Predictions of a model fitted to DFT for materials that may not exist (not calculations)

formula  space group  theory  estimated band gap in the presence of spin-orbit coupling [eV]
Cs<sub>6</sub>Zn<sub>3</sub>Ag<sub>2</sub>Sn<sub>4</sub>HgS<sub>16</sub>  R-3  ML-DFT-HSE06  2.38